Cu3P6W2Zn3 in No. 12 was studied in ML-r2SCAN, where its ρ equals 6.89 g/cm^3.
AuSnZr in No. 194 was studied in ML-r2SCAN, where its energy of cohesion equals 4.55 eV/atom.